| formula | symmetry | case | theory | remark | result |
|---|---|---|---|---|---|
| AgBiP2O7 | P-1 | - | ML-HSE | - | electronic dielectric constant 3.34 |
| amorphous Sb66Sr34 oxide | - | - | ML-r²SCAN | a learned potential made the glass | energy of formation -2.23 eV atom⁻¹ |
| TiMo5 | C2/m, monoclinic | - | ML-r²SCAN | - | shear modulus 105 GPa |
| ordered Hg0.625Zn0.375S | I-4m2, tetragonal | - | ML-r2SCAN+rVV10 | - | isotopically pure average lattice thermal conductivity at 300 K (r2SCAN, BTE) 0.66 W/(m K) |
| AgMg2AlTe4 | I-42m, tetragonal | fluorine at an interstitial site | an ML model of the study of a defect (r2SCAN+rVV10, against HSE06's band edges) | further charges may be stable | mid-gap defect formation energy in the most favourable chemical-potential limit 0.99 eV |
| Gd2HfTe5 | Pnma, orthorhombic | - | ML-HSE | - | predicted energy band gap 0.87 eV |
| Ba3In2Si4 | C2/m, monoclinic | - | ML-r²SCAN | - | plasma frequency 1.68 eV |
| Pd7Rh49N24 | Pba2, orthorhombic | (1 0 0) slab | an ML model of the study of adsorption in HSE06+D4 (starting from r2SCAN's structures) | - | HSE06+D4 adsorption energy of hydrogen -0.90 eV |
| Li3Hf4Cr3Tc2O18 | P21, monoclinic | - | ML-r2SCAN+U | - | E_f -2.81 eV atom⁻¹ |
| CoTcF6 | R-3, rhombohedral | (0001) slab | ML-r2SCAN+U | - | surface energy γ 0.76 J m⁻² |
| ordered Zr0.75Ti0.25N | R-3m, rhombohedral | neutral vacant zirconium site, Zr-rich | ML-r²SCAN | - | E_f 2.48 eV |
| InxGa1−xAs (x = 0.25)/Al0.625Ga0.375As0.625P0.375 grown on In0.5625Ga0.4375As0.8125Sb0.1875(001) | - | - | ML-HSE06 with spin–orbit coupling | this method failed a lab check | conduction-band offset (second layer minus the first layer) 0.52 eV |